Machine-learning estimates for known or invented materials:

crystal; symmetry; method; result
K6CrSiO8; I4_1/amd, tetragonal; ML-HSE06; predicted least direct gap with spin-orbit coupling 3.25 eV
Ho3Rh2Ge3; Cmcm, orthorhombic; ML-r2SCAN; bulk over shear modulus 1.94